Ta(GdH₃)₃F₅ (C2/m) was studied in ML-r²SCAN+rVV10 (remark: without LO-TO splitting), where its maximum zone-center phonon frequency (no LO-TO splitting) equals 1779 1/cm. The (010) surface of Ba9Sr5Ag6Sb2Ir3 (Cc) was studied in an ML model of the study of adsorption in HSE06 (starting from r²SCAN's structures), where its HSE06 adsorption energy of O equals -1.45 eV. Within ML-HSE06 + SOC, the AlAsP (P fraction 0.25)/AlGaP (Al fraction 0.6875) interface (substrate: InAs₀.₆₂₅Sb₀.₃₇₅(001)) (remark: this method failed a lab check) is found to have a CBM of the second layer relative to the first layer of -0.17 eV. Within ML-r²SCAN+rVV10, CuGePSe (R3m) is found to have an estimated band gap of 0.00 eV. Within ML-r²SCAN+rVV10, amorphous Se₄₁Si₅₉ (remark: a learned potential made the glass) is found to have a Young's modulus E of 41.5 GPa. Within ML-r²SCAN+rVV10 with HSE06 band edges, 1L-BiOBr supported on TiTe₂ (remark: this method failed a lab check) is found to have an n-type barrier height of 0.13 eV. Zn2CdSi2HgS8 (P-1) was studied in ML-r²SCAN+rVV10, where its hole eff. mass equals 1.61 m0. Within ML-DFT (r2SCAN), HfRhIrAl (F-43m) (remark: without LO-TO splitting) is found to have a maximum zone-center phonon frequency (no LO-TO splitting) of 256 1/cm. crystalline MoTiN2 on amorphous Al2O3 with 7 O/nm² between them was studied in ML-DFT (r2SCAN) (remark: a learned potential made the glass), where its work per unit area to separate the interface without relaxation equals 3.33 J m⁻². Within ML-r²SCAN+rVV10, Ra₂Ca₂BiAsO (I4mm) (remark: without LO-TO splitting) is found to have a maximum zone-center phonon frequency (no LO-TO splitting) of 288 1/cm. Neutral Vac_Ca in Ca₂HgGeTe₄ (I4̄2m) (Ca-rich) was studied in ML-r²SCAN+rVV10, where its ΔEf equals 4.15 eV. TaPt5Si (P4/mmm) was studied in ML-DFT (r2SCAN), where its room-temperature resistivity equals 40.8 uOhm cm. Within ML-r²SCAN+rVV10, Mo (110) in contact with rutile-type RuO₂ (110) (remark: this method failed a lab check) is found to have an interfacial work of separation of 3.98 J m⁻². Within ML-r²SCAN with hybrid band edges, Nb₀.₉Zr₀.₁O₂.₄₅ on a 1L-MoS₂ substrate (remark: a learned potential made the glass; this method failed a lab check) is found to have a conduction band offset (barrier for electrons) of 0.45 eV. Pm3̄m FeCo (110)/I4/mmm SrO₂ (001) was studied in ML-r²SCAN+rVV10 with HSE06 band edges (remark: this method failed a lab check), where its n-type barrier height equals 3.71 eV. Y2Pt2Au (P4/mbm) was studied in ML-DFT (r2SCAN), where its plasma frequency equals 4.39 eV. Within ML-DFT (r2SCAN), Sc₂Ni₇ (C2/m) is found to have a room-temperature resistivity of 20.8 uOhm cm. Bi (0001) in contact with matlockite-type LaOBr (001) was studied in ML-r²SCAN+rVV10 (remark: this method failed a lab check), where its interfacial work of separation equals 0.22 J m⁻². CdPtBr₆ (C2/c) was studied in ML-DFT (r2SCAN), where its ε_elec from r2SCAN equals 4.94. Within ML-r²SCAN+rVV10, 1L-phosphorene supported on In (101) is found to have an energy per unit area to separate the interface into unrelaxed slabs of 0.51 J m⁻². Within ML-DFT (r2SCAN), the Ca₂FeO₄ (010) surface (Pbam) is found to have a surface formation energy of 1.06 J m⁻². crystalline Hf3WC4 on amorphous SiO2 was studied in ML-DFT (r2SCAN) (remark: a learned potential made the glass; this method failed a lab check), where its metal gate effective work function equals 3.84 eV. Fm-3m Ir(111) on F-43m InAs(111)A was studied in ML-r²SCAN+rVV10 with HSE06 band edges (remark: this method failed a lab check), where its n-type barrier height equals -0.09 eV. Within ML-r²SCAN+rVV10, amorphous Hf₀.₅₃Ti₀.₃₅Mg₀.₁₂O₁.₈₈ (remark: a learned potential made the glass) is found to have a density ρ of 7.08 g/cm³.